Estimates, from a fitted model

Columns: ML-estimated volume modulus [GPa]; ML-estimated Young modulus [GPa]; ML-estimated Debye temperature [K]
Sn5Te4Se 40.7 59 199
Y0.9Ho0.1S 96 121 313
C12 Ce1 (Fm-3m, #225) 168 312 774
Cu1 Mn1 S2 71 51 267
Fe1 Nb2 Se5 64 85 242
Sb7 Si4 Sr1 Yb1 49.9 64 217
Au0.91Ga0.09 151 63 144
SmV0.92P0.08O4 124 126 410
Ta3 Te4 56 83 192
Si0.95Ge0.05C1.017B0.015 209 414 1051
N6 O5 6.7 10.8 184
I1 S1 Tb2 59 70 208
Ca3 O4 108 146 549
Si0.2Hf0.8N2 287 328 515
Al1 Cs2 Gd1 Ge4 O12 72 92 362
H1 O4 Re1 (P4_2/mnm, #136) 17.6 26.0 211
Fe2Ga4S9 44.0 61 289
Ge1 Mg2 Si2 63 83 402
GaP0.97Si0.03 88 135 438
F3 Rb1 16.5 18.9 180
Ni4 P1 Sm1 154 186 383
As1 P1 S8 Sc2 28.7 38.0 262
Li15.7632Ge4Ir0.6568 32.7 58 394
Li2Fe4Ti3O12 146 163 554